Formula & Functional & Remark & ρ [g/cm³] \\
\hline
amorphous Sn42Ga27In25Mo6 oxide & ML-r²SCAN+rVV10 & a learned potential made the glass & 6.33 \\
Sb0.19Te0.81 glass & ML-r²SCAN+rVV10 & a learned potential made the glass & 5.87 \\
Fe0.75Co0.09Si0.08B0.08 glass & ML-r2SCAN meta-GGA & a learned potential made the glass & 7.37 \\
amorphous Ti58S25Hf10Nb7 oxide & ML-r²SCAN+rVV10 & a learned potential made the glass & 4.07 \\
Ga0.14As0.41Se0.45 glass & ML-r²SCAN+rVV10 & a learned potential made the glass & 4.63 \\
tantalum strontium zirconium oxynitride glass (Sr/(Ta+Sr+Zr) = 0.26, Zr/(Ta+Sr+Zr) = 0.16, N/(N+O) = 0.5) & ML-r²SCAN+rVV10 & a learned potential made the glass & 7.24 \\
Zn0.49Ga0.42W0.09O1.39 glass & ML-r²SCAN+rVV10 & a learned potential made the glass & 5.61 \\
Sr0.6Si0.31Al0.09O1.355 glass & ML-r²SCAN+rVV10 & a learned potential made the glass & 3.89 \\
Si0.44B0.29Ca0.27O1.585 glass & ML-r²SCAN+rVV10 & a learned potential made the glass & 2.49 \\
Si0.42Zn0.35W0.23O1.88 glass & ML-r²SCAN+rVV10 & a learned potential made the glass & 4.26 \\
Si0.65La0.22Al0.13O1.825 glass & ML-r²SCAN+rVV10 & a learned potential made the glass & 3.40 \\
La0.69Hf0.2Si0.11O1.655 glass & ML-r²SCAN+rVV10 & a learned potential made the glass & 6.54 \\
Fe0.43Co0.36Sc0.09B0.12 glass & ML-r2SCAN meta-GGA & a learned potential made the glass & 7.19 \\
Nb0.64La0.2Al0.16O2.14 glass & ML-r²SCAN+rVV10 & a learned potential made the glass & 4.77 \\
Al0.58Ge0.42O1.71 glass & ML-r²SCAN+rVV10 & a learned potential made the glass & 3.81 \\
titanium lanthanum oxynitride glass (La/(Ti+La) = 0.33, N/(N+O) = 0.31) & ML-r²SCAN+rVV10 & a learned potential made the glass & 4.99 \\